Within an ML model of a learned potential, non-crystalline Si0.76Ti0.14Sc0.1O1.04N0.61 is found to have a ρ_mass of 2.84 g/cm3.
Within ML-r²SCAN+rVV10, the (100) surface of K3In7N8 [I-4m2] is found to have a VBM depth below vacuum of 3.65 eV.